At the ML-DFT-r2SCAN level, MnFeSb3 [No. 63] shows a constant-volume specific heat (Cv, 298 K) of 0.252 J/(g K).

According to ML-DFT-r2SCAN, Sc5CuIn3 [No. 193] has an optical reflectivity R at 550 nm of 46.4 %.